Machine-learning estimates for known or invented materials (not calculations):

Crystal & Space group & System & Theory & Formation energy of a pair of neighbouring anti-site defects [eV] \\
\hline
KTi13Ta3C11O8 & P3m1 & Ta and K on each other's sites, charge: 0 & ML-DFT (r2SCAN) & 5.49 \\
AgB2Te4 & P4/mbm & Ag–B antisite pair, charge: 0 & ML-r2SCAN+rVV10 & 1.49 \\
Rb3Ba3V2SbS12 & Pnnm & V and Rb on each other's sites, charge: 0 & ML-r2SCAN+rVV10 & 3.77 \\
Sr8Ca7AgO16 & C2/m & Ca and Sr on each other's sites, charge: 0 & ML-DFT (r2SCAN) & -0.25 \\
ScGeTaTe6 & P42nm & Sc and Ta on each other's sites, charge: 0 & ML-DFT (r2SCAN) & 0.12 \\
Sc2GaGe2Rh & C2/m & Ge–Rh antisite pair, charge: 0 & ML-DFT (r2SCAN) & 1.13 \\
Sr2CuFeO3Te & P4/nmm & Cu–Fe antisite pair, charge: 0 & ML-DFT (r2SCAN) & 2.13 \\
BaMgIn3 & I-4m2 & In–Mg antisite pair, charge: 0 & ML-DFT (r2SCAN) & 0.12 \\
Pt2Se3 & R-3m & Pt–Se antisite pair, charge: 0 & ML-r2SCAN+rVV10 & 2.58 \\
TiPdP & Pnma & Pd–Ti antisite pair, charge: 0 & ML-DFT (r2SCAN) & 1.55 \\
ZnS & F-43m & S and Zn on each other's sites, charge: 0 & ML-r2SCAN+rVV10 & 7.75 \\
C15H15O2RuS & P-1 & C–Ru antisite pair, charge: 0 & ML-DFT (r2SCAN) & 2.55 \\
Y2W3O12 (yttrium tungstate) & P21/c & Y–O antisite pair, charge: 0 & ML-DFT (r2SCAN) & 8.95 \\
Pr2ErYP4 & P2/m & Er and Y on each other's sites, charge: 0 & ML-DFT (r2SCAN) & -0.03 \\
CaCu2GeS4 & I-42m & Ge–Ca antisite pair, charge: 0 & ML-r2SCAN+rVV10 & 2.14 \\
(H3O)2MgZr2(SO4)6·2H2O & P1 & Mg–Zr antisite pair, charge: 0 & ML-r2SCAN+rVV10 & 0.79 \\